compound & space group & system & theory & adsorption energy of H by RPBE [eV] \\
\hline
As19 Cr1 Te1 W9 & Pm, No. 6 & (101) face & ML-RPBE & -0.17 \\